# Approximate values from a learned model for known or invented materials

Crystal, Symmetry, Case, Functional, Remark, Trap level E_t − E_v (-/0) [eV]
PbBi₅O₇(NO₃)₄F, C2/c, Ni dopant on a N site (NiN), ML-r2SCAN with HSE06 band edges, further charges may be stable, 1.61
Ba₂FeP₂F, Pnma, F monovacancy (VF), ML-hybrid DFT (HSE06), further charges may be stable, 1.40
SiN₂, Pbam, C dopant on a N site (CN), ML-r2SCAN+rVV10 with HSE06 band edges, further charges may be stable, 1.35
SrSb₂O₄, P4₂/mbc, N dopant on an O site (NO), ML-hybrid DFT (HSE06), further charges may be stable, 1.36
SrZr(PO₄)₂, P1̄, In dopant on a Zr site (InZr), ML-r2SCAN with HSE06 band edges, further charges may be stable, 1.56
ZnHfSiO₅, C2/c, O monovacancy (VO), ML-r2SCAN with HSE06 band edges, further charges may be stable, 5.36
Mg2 P2 Sr1, P-3m1, francium on the strontium site, ML-r2SCAN+rVV10 with HSE06 band edges, further charges may be stable, 0.27
ZrAs₂O₇, P1̄, Ti dopant on an As site (TiAs), ML-r2SCAN with HSE06 band edges, further charges may be stable, 1.66
C₁₅H₁₁NO₂, P2₁, H monovacancy (VH), ML-r2SCAN with HSE06 band edges, further charges may be stable, 2.82
AlSiSe₃, P3̄1m, N dopant on a Se site (NSe), ML-hybrid DFT (HSE06), further charges may be stable, 0.67
BaMo₄O₈(PO₄)₂, I4̄2m, K dopant on a Ba site (KBa), ML-hybrid DFT (HSE06), further charges may be stable, 1.06
La₂Ag₂O₂TeSe, P4mm, Mg dopant on a La site (MgLa), ML-DD-RSH-CAM, further charges may be stable, 0.01
La2ScAlO6, P21/c, N on O's site, ML-DD-RSH-CAM, further charges may be stable, 2.90
BYO₃, R3̄, Mg dopant on a B site (MgB), ML-DD-RSH-CAM, further charges may be stable, 2.55
Sr₃MgPbO₆, R3̄c, O self-interstitial (Oᵢ), ML-hybrid DFT (HSE06), further charges may be stable, 2.56
Na3Mg2Si11As12P, C2, Sn on As's site, ML-DD-RSH-CAM, further charges may be stable, 0.69
Sr2ScGaO5, Ima2, Mg on Ga's site, ML-r2SCAN with HSE06 band edges, further charges may be stable, 0.72
ZnP2S6, C2/c, Li on Zn's site, ML-DD-RSH-CAM, further charges may be stable, 0.69
Ruddlesden-Popper Rb₂CdCl₄, -, Li dopant on a Cd site (LiCd), ML-DD-RSH-CAM, further charges may be stable, 2.40
SiAs₄Se₈, F4̄3m, In dopant on a Si site (InSi), ML-r2SCAN+rVV10 with HSE06 band edges, further charges may be stable, 0.01
SrCa₂BN₃, P4/mmm, Ca-on-B antisite defect (CaB), ML-r2SCAN with HSE06 band edges, further charges may be stable, 0.21
Na₃AgO₂, Ibam, H interstitial (Hᵢ), ML-DD-RSH-CAM, further charges may be stable, 3.07
Li3BN2, P21/c, N vacancy, ML-hybrid DFT (HSE06), further charges may be stable, 4.17
P-Cu₂MoS₄, -, La dopant on a S site (LaS), ML-hybrid DFT (HSE06), further charges may be stable, 1.61
PtP2, Pa-3, O on P's site, ML-hybrid DFT (HSE06), further charges may be stable, 1.15
smirnite (Bi₂O₂(TeO₃)), -, N dopant on a Te site (NTe), ML-r2SCAN+rVV10 with HSE06 band edges, further charges may be stable, 1.18
AgPS₂, R3̄, Ni dopant on an Ag site (NiAg), ML-r2SCAN+rVV10 with HSE06 band edges, further charges may be stable, 1.99
baghdadite (Ca₃ZrSi₂O₉), -, Fe dopant on a Ca site (FeCa), ML-r2SCAN with HSE06 band edges, further charges may be stable, 5.04
KAgTe, P4/nmm, K-on-Te antisite defect (KTe), ML-DD-RSH-CAM, further charges may be stable, 1.54
chalcopyrite In₀.₅Ga₀.₅Sb, -, Sb self-interstitial (Sbᵢ), ML-hybrid DFT (HSE06), further charges may be stable, 0.55
B₅As₃S₃, Cc, B monovacancy (VB), ML-DD-RSH-CAM, further charges may be stable, 0.63
Na2BeO2, Fmmm, Ru on O's site, ML-hybrid DFT (HSE06), further charges may be stable, 3.80